Estimated by a model fitted to DFT

Fe2B(001)/polar orthorhombic ZrO2(100)
functional: surrogate r2SCAN+rVV10
remark: this method failed a lab check: work of separation
separation work: 2.18 J m-2

TaB2(10-11)/SiSe2(110)
functional: surrogate r2SCAN+rVV10
remark: this method failed a lab check: work of separation
separation work: 0.33 J m-2

WB(112) covered by Ni(111)
functional: surrogate r2SCAN+rVV10
remark: this method has passed no lab check, and failed one on pairs that react
ideal work of separation (W_sep): 4.49 J m-2

Fm-3m HoS(100) on I4/mcm Cr5B3(001)
functional: surrogate r2SCAN+rVV10
separation work: 3.06 J m-2

Ti5Se4(110)/VB(010)
functional: surrogate r2SCAN+rVV10
separation work: 2.44 J m-2

TaB(101) covered by Pb(001)
functional: surrogate r2SCAN+rVV10
remark: this method has passed no lab check, and failed one on pairs that react
ideal work of separation (W_sep): 1.87 J m-2

Ti2N(110) covered by Co(0001)
functional: surrogate r2SCAN+rVV10
remark: this method has passed no lab check, and failed one on pairs that react
ideal work of separation (W_sep): 3.61 J m-2

MoN(10-10)/Pd7Se2(001)
functional: surrogate r2SCAN+rVV10
separation work: 2.78 J m-2

Ti3Al(0001)/α-W(111)
functional: surrogate r2SCAN+rVV10
separation work: 4.79 J m-2

C2/c Cu6Sn5(001) on Pm-3m TiRe(110)
functional: surrogate r2SCAN+rVV10
separation work: 3.44 J m-2

Cr3C2(101)/PaN(100)
functional: surrogate r2SCAN+rVV10
separation work: 3.35 J m-2

AlN(11−20) covered by RuAl(110)
functional: surrogate r2SCAN+rVV10
remark: this method failed its lab check
ideal work of separation (W_sep): 2.4 J m-2